Properties predicted by machine learning

formula	space group	case	theory	result
(010) orthorhombic Tl$_3$PaS$_4$ surface	No. 65	from the bulk band edges	ML-DFT-HSE06	E$_{vac}$ − E$_{VBM}$ 4.51 eV
hexagonal AlTa$_3$O$_9$	No. 188	-	ML-r2SCAN, quasi-harmonic to first order	r2SCAN-calculated average linear thermal expansivity at T = 300 K 0.6 ×10⁻⁶ K⁻¹